Estimates for ideal, clean interfaces

ML-estimated r2SCAN+rVV10 run on Nb (110) grown on Ni3Si (100) finished: interface separation energy = 5.18 J/m²
ML-estimated r2SCAN+rVV10 run on NaN3 (01-12) grown on AlInN2 (100) [wurtzite (11-20)] finished: interface separation energy = 0.74 J/m²
ML-estimated r2SCAN+rVV10 run on LaSe (100) grown on SrSn2As2 (0001) finished: interface separation energy = 0.72 J/m²
ML-estimated r2SCAN+rVV10 run on P63/mmc Hf(10-10) on P21/c TaON(100) (remark: this method failed a lab check: work of separation) finished: interface separation energy = 3.15 J/m²
ML-estimated r2SCAN+rVV10 run on Cr (110) grown on Ba2PdF6 (100) (remark: this method failed a lab check: work of separation) finished: interface separation energy = 1.24 J/m²
ML-estimated r2SCAN+rVV10 run on Pt2Ge3 (100) grown on NaYS2 (0001) (remark: this method failed a lab check: work of separation) finished: interface separation energy = 0.91 J/m²
ML-estimated r2SCAN+rVV10 run on tetragonal PbTiO3 (210) grown on Ca2GeO4 (100) finished: interface separation energy = 1.41 J/m²
ML-estimated r2SCAN+rVV10 run on MoP (10-11) grown on HfSi2 (021) finished: interface separation energy = 3.03 J/m²